Calculated results with some random noise added

Formula  Symmetry  Case  Theory  Remark  Result
AlN  P63mc  In migration by the vacancy mechanism, wurtzite, on Al's site, paired with a vacancy of Al, charge -3  approximate hybrid DFT (HSE06)  -  migration barrier (within the (0 0 1) plane) 2.42 eV
monoclinic HfO2  P21/c  C on O's site next to a vacancy of O  approximate hybrid DFT (HSE06)  -  binding energy (positive if they attract) (C_O(-2) + v_O(+1) → C_O–v_O(-1)) 0.94 eV
β-Si3N4  P63/m  complex formed by a Ti-on-Si substitution and a P-on-Si substitution  approximate hybrid DFT (HSE06)  -  transition level above valence band (+1/0) 2.36 eV
4H-SiC  P63mc  vanadium (V, which isn't a vacancy) on Si's site next to interstitial F  approximate hybrid DFT (HSE06)  -  binding energy (positive if they attract) (vanadium_Si(0) + F_i(-1) → vanadium_Si–F_i(-1)) 0.59 eV
GaN  -  complex formed by a Sn-on-Ga substitution and a Li-on-Ga substitution  approximate hybrid DFT (HSE06)  -  binding energy (positive if they attract) (Fermi level at the valence band's top) 0.19 eV
zinc blende Si0.5Ge0.5  -  complex formed by an interstitial H atom and a P-on-Si substitution, modeled as an ordered alloy  approximate hybrid DFT (HSE06)  P_Si(+1) can rearrange into a lower defect  binding energy (positive if they attract) (P_Si(+1) + H_i(-1) → P_Si–H_i(0)) 0.46 eV
α-Al2O3  R-3c  Zr-on-Al substitution  approximate hybrid DFT (HSE06)  -  transition level below conduction band (+1/0) 1.92 eV
monoclinic InGaZnO4  P2/m  complex formed by the O vacancy and a Zn antisite on the Ga site, modeled as an ordered alloy  approximate hybrid DFT (HSE06)  -  binding energy (positive if they attract) (between neutral defects) 2.3 eV
α-quartz SiO2  -  complex formed by a Ga-on-Si substitution and a C-on-Si substitution  approximate hybrid DFT (HSE06)  some electrons of C_Si(-2) may be the host's own; the host may rearrange around C_Si(-2)  binding energy (positive if they attract) (Fermi level at the conduction band's bottom) 0.37 eV
monoclinic Ga2O3  -  complex formed by an interstitial H atom and a F-on-O substitution  approximate hybrid DFT (HSE06)  -  binding energy (positive if they attract) (F_O(+1) + H_i(+1) + 2 e⁻ → F_O–H_i(0)) 0.64 eV
orthorhombic YF3  -  Ti diffusing interstitially, doubly positive, unpaired electrons: 2  approximate DFT (r2SCAN)  -  migration barrier (along [0 1 0]) 1.25 eV
cubic Y2O3  Ia-3  Ge on Y's site next to Hf on Y's site  approximate hybrid DFT (HSE06)  -  transition level above valence band (-1/-2) 4.69 eV
zinc-blende GaSb  F-43m  Be on Ga's site next to Si on Sb's site  approximate hybrid DFT (HSE06)  -  binding energy (positive if they attract) (between neutral defects) -0.2 eV
Rh  -  V_Rh-mediated Ge_Rh diffusion  approximate DFT (r2SCAN)  -  migration barrier (in all three dimensions) 2 eV
MgO  -  F diffusing interstitially, singly positive  approximate DFT (r2SCAN)  At the highest saddle the closed shell isn't the lowest electronic state  migration barrier (in all three dimensions) 2.5 eV
monoclinic ZrO2  P21/c  C on O's site next to Ga on Zr's site  approximate hybrid DFT (HSE06)  -  transition level above valence band (+3/+2) 3.73 eV
HfZrO4  Pc  Al on Hf's site next to Ti on Hf's site, an ordered alloy  approximate hybrid DFT (HSE06)  Al_Hf–Ti_Hf can rearrange into a lower defect  transition level above valence band (-2/-3) 5.1 eV
zircon-type ZrSiO4  -  B diffusing interstitially, singly negative  approximate DFT (r2SCAN)  -  migration barrier (in all three dimensions) 1.16 eV
Si  -  complex formed by an interstitial Na atom and a substitutional C dopant  approximate hybrid DFT (HSE06)  the host may rearrange around C_Si–Na_i(-1)  transition level above valence band (+1/-1) 1.33 eV
bixbyite Sc2O3  -  complex formed by a Mg-on-Sc substitution and an Al-on-Sc substitution  approximate hybrid DFT (HSE06)  -  binding energy (positive if they attract) (between neutral defects) 0.26 eV
2H-WS2  P63/mmc  W vacancy  approximate hybrid DFT (HSE06)  -  transition level above valence band (0/-1) 0.11 eV
c-BN  -  complex formed by the N vacancy and a S-on-N substitution  approximate hybrid DFT (HSE06)  S_N–v_N(-2) can rearrange into a lower defect; S_N–v_N(-2) has rearranged away from the named sites; S_N–v_N can rearrange into a lower defect; v_N can rearrange into a lower defect  binding energy (positive if they attract) (Fermi level at the conduction band's bottom) 4.02 eV
diamond-cubic C  -  Sn diffusing interstitially, net charge 0, unpaired electrons: 2  approximate DFT (r2SCAN)  If the spin changes on the way, to 0 unpaired electrons, the barrier in r2SCAN could be as low as 5.76 eV; If the spin changes on the way, to 0 unpaired electrons, the barrier in HSE06 could be as low as 5.79 eV; In r2SCAN, in the smaller cell, this record's own spin lies at only 5.92 eV at the highest saddle of the path with 0 unpaired electrons  migration barrier (in all three dimensions) 6.87 eV
CdTe  -  V_Cd-mediated Cu_Cd diffusion, doubly negative, unpaired electrons: 1  approximate DFT (r2SCAN)  -  migration barrier (in all three dimensions) 1.53 eV